Approximate values from a learned model for materials that may not exist:

formula; space group; system; method; result
Rb3SbTe4; Cmc21; -; ML-r²SCAN+rVV10; effective mass of holes 1.41 m_0
CaLa3Mn4O10; Pc; -; ML-r²SCAN+U; effective mass of holes 1.48 m_0
tetragonal VLi₂NaO₄; #121; -; ML-r²SCAN+U; effective mass of holes 4.3 m_0
Cs2PuHfMnO6; Cmc21; -; ML-r²SCAN+U; effective mass of holes 11.4 m_0
trigonal Pa₂ZnO₆; #162; -; ML-r2SCAN; effective mass of holes 1.58 m_0
rhombohedral Pt₂Ga₂ZnTi₂Mg; #160; -; ML-r2SCAN; effective mass of holes 1.31 m_0
C2O2N2Br2; P212121; -; ML-r²SCAN+rVV10; effective mass of holes 5.2 m_0
orthorhombic BaRbAs; #62; -; ML-r²SCAN+rVV10; effective mass of holes 1.49 m_0
trigonal Ca₃AsN; #156; carriers: holes; ML-HSE06 with spin-orbit coupling where it matters, averaged at 300 K, over all directions; ⟨m_h*⟩ (HSE06) 0.54 m_0
triclinic Cr₁₃H₉BrN₂O₂; #2; -; ML-r²SCAN+rVV10; effective mass of holes 9.6 m_0
monoclinic KFrSb₂S₄; #5; -; ML-r²SCAN+rVV10; effective mass of holes 1.71 m_0
Ca3Gd2NbSi3O14; P21; -; ML-r²SCAN, averaged at 300 K, over all directions; ⟨m_h*⟩ 21.8 m_0
hexagonal Ga₃In₂SmO₉; #185; -; ML-r2SCAN; effective mass of holes 5.1 m_0
orthorhombic BaCl₂·H₂O; #62; -; ML-r²SCAN, averaged at 300 K, over all directions; ⟨m_h*⟩ 2.71 m_0
AlCrWO6; P-31c; -; ML-r²SCAN+U; effective mass of holes 5.1 m_0
triclinic C₇H₅PrO₇S; #2; -; ML-r²SCAN+rVV10; effective mass of holes 7.6 m_0
monoclinic ReBa₂KN₄; #11; -; ML-r2SCAN; effective mass of holes 4.5 m_0
trigonal AgLuO₂; #164; -; ML-r²SCAN+rVV10; effective mass of holes 1.68 m_0
La18Zr12O41; Cm; -; ML-r²SCAN+U; effective mass of holes 1.52 m_0
orthorhombic GaHS; #58; -; ML-r²SCAN+rVV10; effective mass of holes 1.46 m_0
triclinic V₃Mn₂Mg₇O₁₂; #2; -; ML-r2SCAN; effective mass of holes 10.4 m_0
triclinic HgCr₂P₄O₁₄; #2; -; ML-r2SCAN; effective mass of holes 6.4 m_0
orthorhombic Sn₃Ca₄Ba₂O₁₂; #29; -; an ML model of a calculation of effective masses (r²SCAN on HSE06's structure, without spin-orbit coupling); ⟨m_h*⟩ 4.9 m_0
monoclinic Bi₃S₅O₁₄F; #4; -; ML-r2SCAN; effective mass of holes 8.4 m_0
trigonal GaIn₃Te₄; #157; -; ML-r²SCAN+rVV10; effective mass of holes 0.33 m_0
monoclinic AgLuSrS₃; #12; -; ML-r2SCAN; effective mass of holes 0.61 m_0
monoclinic CuH₁₂C₄Br₂O₄; #14; -; ML-r²SCAN+rVV10; effective mass of holes 7.9 m_0
orthorhombic VPbO₃; #74; -; ML-r²SCAN+U; effective mass of holes 5.7 m_0
Ba2PbSnO6; Amm2; -; ML-r²SCAN, averaged at 300 K, over all directions; ⟨m_h*⟩ 1.61 m_0
SrSnP2; I-42d; -; ML-HSE06 with spin-orbit coupling where it matters, averaged at 300 K, over all directions; ⟨m_h*⟩ (HSE06) 0.37 m_0
monoclinic YTlGeS₄; #11; -; ML-r²SCAN+rVV10; effective mass of holes 0.91 m_0
triclinic C₁₀H₄N₂Se₂; #2; -; ML-r²SCAN+rVV10; effective mass of holes 2.66 m_0